Machine-learning estimates, not calculations

At the surrogate HSE level, the Fe_{C}-Be_{i} associate in 3C-SiC (#216) shows a binding energy (positive if they attract) (between neutral defects) of 1.08 eV.

At the ML-estimated HSE level, the Co_{i}-Fe_{i} associate in monoclinic HfO2 shows a binding energy (positive if they attract) (between neutral defects) of 0.43 eV.